ML estimates for materials that may not exist (not simulated directly):

## trigonal TiMn6Nb4V5Cr8 [P3m1]
ML-DFT-r2SCAN results
free-carrier plasma frequency: 2.6 eV

## Sc2Sb3AsAu2 [F-43m]
ML-DFT-r2SCAN results
free-carrier plasma frequency: 3.4 eV

## CaCoRhGe2 [P-31m]
ML-DFT-r2SCAN results
free-carrier plasma frequency: 3.4 eV

## tetragonal La4IrGa12 [I4/mmm]
ML-DFT-r2SCAN results
free-carrier plasma frequency: 3.4 eV

## Zr4PbC2Se [P-6m2]
ML-DFT-r2SCAN results
free-carrier plasma frequency: 3.8 eV

## triclinic ordered SrCu2Sb1.5P0.5 [P1]
ML-DFT-r2SCAN results
free-carrier plasma frequency: 3.6 eV

## Sr2Pd4PtGe3 [P-4m2]
ML-DFT-r2SCAN results
free-carrier plasma frequency: 4.5 eV

## Sr3LaGa3P2Pd9 [R-3m]
ML-DFT-r2SCAN results
free-carrier plasma frequency: 3.3 eV

## SrRu2Ge3 [Cmcm]
ML-DFT-r2SCAN results
free-carrier plasma frequency: 3.0 eV

## orthorhombic Ti6InIr [Amm2]
ML-DFT-r2SCAN results
free-carrier plasma frequency: 1.8 eV

## cubic Lu4SbTe3 [Pm-3m]
ML-DFT-r2SCAN results
Drude plasma frequency calculated with r2SCAN: 5.3 eV

## Sr8Ga6AgGe7Rh4 [P-4]
ML-DFT-r2SCAN results
free-carrier plasma frequency: 2.5 eV